Within ML-r2SCAN, V4Zn12FeIr20Ru3 (C2, no. 5) is found to have an absorption of a small sphere in water (700 to 1350 nm) of 2.82 μm²/μm³. ZrMn3Pt12 (P4/mmm, no. 123) was studied in ML-r2SCAN, where its absorption of a small sphere in water (700 to 1350 nm) equals 4.25 μm²/μm³. Within ML-r2SCAN, MgAuAl2 (Cmcm, no. 63) is found to have an absorption of a small sphere in water (700 to 1350 nm) of 5.09 μm²/μm³. Within ML-r2SCAN, Zr3Ir2 (P-3m1, no. 164) is found to have an absorption of a small sphere in water (700 to 1350 nm) of 5.87 μm²/μm³.